# Values estimated by a neural network for possibly hypothetical materials (not calculations)

Crystal & Space group & System & Theory & Remark & Result \\
\hline
P63/mmc CuS(0001) on R3m GeTe(11-20) & - & - & ML-r2SCAN+rVV10 & this method failed a lab check & work of separation 0.78 J m⁻² \\
Au$_6$Sr$_2$Ge$_3$ & R-3c & (01-12) surface plane & ML-r2SCAN & - & vacuum work function 3.94 eV \\
Sb2Po3 & C2/m & (001) surface & ML-r2SCAN & - & vacuum work function 4.42 eV \\
amorphous Al-doped Ta$_2$O$_5$ (12 cation % Al) & - & - & ML-r2SCAN+rVV10 & a learned potential made the glass & Young's modulus (Y) 92 GPa \\
IrO2 & P42/mnm & neutral O vacancy, O-rich & ML-r2SCAN & - & formation enthalpy 3.97 eV \\
TiAl$_3$(101) [I4/mmm] on an Ir$_3$Si(110) [I4/mcm] substrate & - & - & ML-r2SCAN+rVV10 & this method failed a lab check & work of separation 5.88 J m⁻² \\
Cr$_7$Ca$_2$O$_{14}$ & R-3m & - & ML-r2SCAN+U & - & heat of formation -2.40 eV atom⁻¹ \\
YRhB$_2$O$_6$ & C2/c & (110) surface plane & ML-r2SCAN & - & surface energy σ 1.28 J m⁻² \\
IrZnCa$_2$O$_6$ & C2/m & - & ML-r2SCAN & - & static dielectric constant ε$_0$ 25.3 \\
ZnCuNi$_2$ & Cmmm & - & ML-r2SCAN & - & ħω_p 5.82 eV \\
Rh & - & dilute solid solution of manganese & ML-r2SCAN & - & ΔH$_{sol}$ (elemental solute reference) -0.84 eV \\
bilayer Ni(OH)2 & - & - & ML-r2SCAN+rVV10 & this method failed a lab check & work of separation 0.643 J m⁻² \\
La$_x$Bi$_{1-x}$InO$_3$ (x = 0.5)/BaTiO$_3$ grown on SrHfO$_3$(001) & - & - & an ML model of a dielectric-dependent hybrid with spin–orbit coupling & this method failed a lab check & valence band discontinuity ΔE$_v$ (positive if higher in La$_{0.5}$Bi$_{0.5}$InO$_3$) 0.36 eV \\
TlAc3O6 & R-3 & (01-12) surface, from the bulk band edges & ML-HSE06 & - & valence band maximum below the vacuum level 5.07 eV \\
Ru$_{16}$Ba$_7$RbO$_{48}$ & P-31m & (10-10) surface plane & ML-r2SCAN & - & surface energy σ 0.84 J m⁻² \\
a-Ga-Si-Hf-O (cation ratio Ga:Si:Hf = 62:25:13) & - & - & ML-r2SCAN with HSE06's shift & a learned potential made the glass; this method failed a lab check & estimated Tauc gap energy E$_T$ 4.40 eV \\